Surrogate-model predictions

surrogate HSE06 predicts that Si at a site normally held by O in the first coordination shell of Ge occupying one Al site in theta-Al2O3 (C2/m) has a binding energy of the neutral pair of 3.41 eV.
estimated HSE06 gives the V_O-K_i complex in rock-salt MgO a pair binding energy (v_O(0) + K_i(+1) + e⁻ → v_O–K_i(0)) of 0.77 eV.
ML-estimated HSE06 predicts that a pair made of a Cu interstitial and a vanadium interstitial in beta-Ga2O3 (C2/m, no. 12) (remark: shallow levels aren't counted) has an acceptor ionization energy (0/-1) of 4.14 eV.
ML-predicted r2SCAN gives the 0 state of Fe on interstitial sites in zinc-blende GaAs a migration barrier of 0.53 eV.
estimated HSE06 gives Mn on Ga's site next to Zn on Ga's site in wurtzite GaN a binding energy for E_F pinned at mid-gap of 0.2 eV.
ML-estimated HSE06 predicts that a complex of carbon replacing an oxygen atom and indium replacing a zirconium atom in monoclinic ZrO2 (P21/c) has a binding energy with the Fermi level at mid-gap of 1.56 eV.
ML-predicted HSE06 gives Zr substituting for Hf next to a Cu interstitial in polar orthorhombic HfO2 (Pca21) a binding energy of the pair in charge state +1 of 0.05 eV.
ML-predicted HSE06 gives the Ga-on-Ti substitution and the B-on-Sr substitution side by side in tetragonal SrTiO3 (remark: shallow levels aren't counted) a charge transition level (+2/+1) below the conduction band minimum of 2.94 eV.
ML-estimated r2SCAN gives interstitially diffusing As with charge +3 in Si3N4 (β-phase) an activation energy for migration of 0.35 eV.
ML-predicted HSE06 gives aluminum on the titanium site next to a copper interstitial in anatase TiO2 (remark: shallow levels aren't counted) a location of ε(+3/+2) above the valence band edge of 0.46 eV.
surrogate r2SCAN predicts that W_int in the +4 charge state in Y2O3 (bixbyite) has a hopping barrier for long-range diffusion of 2.07 eV.
ML-estimated HSE06 gives a single Cl interstitial with the In_Si substitutional defect as its nearest neighbour in diamond cubic Si a E_B (neutral) of 1.66 eV.